# Predictions of a model fitted to DFT for known or invented materials (not calculations)

We ran ML-r2SCAN with HSE06's shift on amorphous Se50In23As15S12 (remark: a learned potential made the glass; this method failed a lab check) and found that its estimated E_Tauc is 1.5 eV.

We ran ML-RPBE on the (100) Ti3Ho2Si4 surface (P21/c, #14) and found that its N adsorption energy (RPBE) is -1.2 eV.